Answer: the room-temperature ML-estimated φ of BrClGe is 5.1 eV.